Machine-learning estimates, not calculations

ML-estimated HSE run on beta-trisilicon tetranitride, defect pair of aluminum substituting for silicon and a vanadium interstitial (remark: shallow levels aren't counted) finished: (+1/0) level relative to the valence band maximum = 2.98 eV
ML-estimated HSE run on ferroelectric orthorhombic hafnium dioxide, defect pair of iron substituting for hafnium and silicon substituting for hafnium (Fe_Hf–Si_Hf) finished: association energy (positive means attraction) for (Fe_Hf-Si_Hf)′′′′ from Fe_Hf′′ + Si_Hf′′ = -0.23 eV
surrogate r²SCAN run on GaAs (F-43m), Al migration by the interstitial mechanism, zinc-blende, charge 0 finished: migration barrier = 1.16 eV
ML-predicted HSE run on α-quartz silicon dioxide (P3221), defect pair of a sodium interstitial and a sodium interstitial (Na_i–Na_i) finished: association energy (positive means attraction) for (Na_i-Na_i)^•• from Na_i^• + Na_i^• = -1.08 eV
ML-HSE run on 2H-aluminium nitride, defect pair of gallium substituting for aluminum and a chlorine interstitial (Ga_Al–Cl_i) (remark: shallow levels aren't counted) finished: donor ionization energy (+1/0) = 2.46 eV
ML-HSE run on zinc-blende cadmium(II) telluride (F-43m), defect pair of yttrium substituting for cadmium and a chlorine interstitial (Y_Cd–Cl_i) (remark: shallow levels aren't counted) finished: (+2/0) level relative to the valence band maximum = 0.27 eV
estimated HSE run on 2H-tungsten(IV) selenide (P63/mmc), defect pair of cadmium substituting for tungsten and niobium substituting for tungsten (Cd_W–Nb_W) finished: association energy (positive means attraction) for (Cd_W-Nb_W)′′ from Cd_W′ + Nb_W′ = -0.31 eV
estimated HSE run on zinc-blende indium(III) phosphide (F-43m), defect pair of a phosphorus antisite on the indium site and titanium substituting for indium (P_In–Ti_In) finished: association energy (positive means attraction) for (P_In-Ti_In)^× from P_In^× + Ti_In^× = 0.31 eV
ML-estimated r²SCAN run on hexagonal lanthanum(III) oxide, zirconium diffusing interstitially, charge state +4 finished: migration barrier = 1.74 eV
ML-HSE run on cassiterite (stannic oxide), defect pair of indium substituting for tin and phosphorus substituting for oxygen (In_Sn–P_O) (remark: shallow levels aren't counted) finished: (+2/0) level relative to the valence band maximum = 2.12 eV
ML-estimated HSE run on wurtzite gallium(III) nitride, defect pair of germanium substituting for gallium and strontium substituting for gallium (Ge_Ga–Sr_Ga) finished: association energy (positive means attraction) for neutral pair from neutral constituents = 3.11 eV
surrogate HSE run on zinc-blende ZnSe (F-43m), defect pair of carbon substituting for selenium and scandium substituting for zinc (C_Se–Sc_Zn) (remark: shallow levels aren't counted) finished: (+1/0) level relative to the valence band maximum = 0.15 eV
ML-estimated HSE run on ZnTe (F-43m), vacancy of Zn next to interstitial F (remark: shallow levels aren't counted) finished: acceptor ionization energy (0/−1) = 0.25 eV
ML-predicted HSE run on BN (F-43m), In on B's site next to interstitial O (remark: shallow levels aren't counted) finished: (0/−2) level relative to the valence band maximum = 3.93 eV
ML-r²SCAN run on zinc-blende ZnS, vacancy-mediated aluminum diffusion on the zinc sublattice, charge state -1 finished: migration barrier = 1.61 eV
surrogate HSE run on monoclinic zirconium oxide, vacancy-mediated calcium diffusion on the zirconium sublattice, charge state -6 finished: migration barrier = 2.5 eV